crystal, space group, theory, remark, result
Na2YPuS4, "P2/m, monoclinic", ML-HSE06, -, estimated band gap 2.24 eV
RuAl (110)/α-silicon nitride-structured Si3N4 (0001) interface, -, ML-r2SCAN+rVV10 with HSE06 band edges, -, electron barrier 3.99 eV
amorphous TiO2-Nb2O5-Sc2O3-ZrO2 (molar ratio 57.7:25.5:8.7:8.1), -, ML-r2SCAN+rVV10, a learned potential made the glass, density 4.33 g/cm³
MgZn2CaTe4, "Pc, monoclinic", ML-r2SCAN, -, shear modulus 11.5 GPa